Estimates, from a fitted model

# ML-estimated melting point [K]; ML-estimated thermal conductivity [W/(cm K)]; ML-estimated incompressibility [GPa]; ML-estimated formation enthalpy per atom [eV per atom]
RbBaZr2PbF13: 990, 0.0075, 36, -3.64
Eu4Ba3O9: 2209, 0.0256, 100, -3.29
BeH2S2: 703, 0.067, 18, -0.59
SrTa6O16: 1837, 0.0270, 190, -3.16
Pb2CeRb3Cs2Cl12: 836, 0.00404, 15, -2.05
Co4CsF3: 1176, 0.061, 55, -1.47
LaCs3F6: 1155, 0.0089, 26, -3.49
Gd0.8B0.2S1.01O0.015: 2063, 0.0403, 90, -2.09
SCl4: 254, 0.0133, 7.4, -0.30
Zn2TlBr5: 623, 0.0055, 15, -1.07
MnBe12: 1679, 0.405, 130, -0.08
cubic Ir0.96Ru0.04S1.92 (space group Pa-3): 1623, 0.111, 150, -0.47
Dy0.01Yb0.99Cu: 888, 0.333, 45, -0.23
Sb2W: 1536, 0.100, 130, 0.06
Pr4Br3NO3: 1609, 0.0159, 58, -2.99
Ga3ScSe3F6: 1110, 0.0225, 41, -2.43